Estimates, from a fitted model

# ML-estimated formation energy [eV atom⁻¹]; ML-estimated atomic volume Ω [Å^3]; ML-estimated point of fusion [K]; ML-estimated Young's modulus [GPa]; ML-estimated coefficient of thermal conductivity [W/(m K)]
Cs3BaCoP3F22: -3.01 16.61 635 24.5 1.02
EuO6: -1.11 14.48 615 38.0 1.86
Au₁₃Si₄: -0.03 16.53 947 73 28.1
CrHf5 (Cmmm): -0.03 20.6 1790 137 9.2
Li₃GdCl₂O₁₀: -1.46 11.87 783 58 1.82
B₄.₁₃₇₆Y₀.₀₈₄₄C: -0.14 7.87 2607 388 63
Mg₃InGa₂N₅: -0.73 12.35 1810 196 9.5
K₂OsI₆: -0.74 38.2 693 14.5 0.58
MoPd₃: -0.08 14.58 1708 242 32.1
LuRb₂NaBr₆: -2.10 34.3 1013 22.3 0.63
CuFe(SO₄)₂ (C2/m): -1.47 11.80 938 84 3.06
S0.93O0.07: -0.10 25.2 343 15.4 1.61
Ni₄Mn₃O₁₀: -1.63 9.47 1809 227 7.8
potassium auride (KAu): -0.26 30.5 895 24.8 4.94
Nd₂Ni₂Ga: -0.47 20.1 1193 75 11.9
TmO6: -1.11 14.15 630 41.3 1.59